* Mg3Zn3Ga11Si4Pd2 (space group R-3m): ML-r2SCAN C_abs/V of a small sphere in water (400–700 nm) 8.26 μm²/μm³
* orthorhombic Sc5Ag2Sn2 (space group #64): ML-r2SCAN optical reflectivity R at 650 nm 50.2 %